Surrogate-model predictions

| Crystal | Space group | System | Method | Migration barrier [eV] |
|---|---|---|---|---|
| zinc-blende InP | F-43m, no. 216 | vanadium hopping between interstitial positions, q=+2 | ML-hybrid DFT (HSE06) | 1.39 |
| zinc-blende GaSb | F-43m, no. 216 | diffusion of Ga-site Y via Ga vacancies, q=+3 | ML-predicted hybrid DFT (HSE06) | 1.96 |
| α-quartz GeO2 | P3121, no. 152 | Mo hopping between interstitial positions, q=0 | surrogate DFT (r2SCAN) | 1.43 |
| rutile TiO2 | P42/mnm, no. 136 | Mo hopping between interstitial positions, q=+2 | estimated hybrid DFT (HSE06) | 1.88 |
| bixbyite In2O3 | Ia-3, no. 206 | diffusion of In-site Cd via In vacancies, q=-4 | ML-DFT (r2SCAN) | 2.05 |
| θ-Al2O3 | C2/m, no. 12 | F hopping between interstitial positions, q=+1 | ML-estimated DFT (r2SCAN) | 1.39 |
| HfZrO4 | Pc | Fe migration by the interstitial mechanism, ordered ferroelectric, charge +3 | surrogate DFT (r2SCAN) | 2.39 |
| wurtzite AlN | P63mc, no. 186 | Co hopping between interstitial positions, q=+2 | ML-estimated DFT (r2SCAN) | 1.57 |
| wurtzite ZnO | P63mc, no. 186 | diffusion of Zn-site Mn via Zn vacancies, q=-2 | ML-predicted DFT (r2SCAN) | 1.05 |
| WSe2 | P63/mmc | Hf migration by the interstitial mechanism, bulk 2H, charge +2 | estimated DFT (r2SCAN) | 1.76 |
| zircon-type HfSiO4 | I41/amd, no. 141 | Pd hopping between interstitial positions, q=+4 | ML-predicted DFT (r2SCAN) | 1.27 |
| Y3Al5O12 | Ia-3d | W migration by the interstitial mechanism, garnet, charge +2 | ML-estimated DFT (r2SCAN) | 1.44 |